Task: estimate the ML-r2SCAN+rVV10 shifted to the HSE06 gap result for NaLi11P4 (R-3m).
Answer: coefficient of direct absorption for 589 nm light 0.0 per μm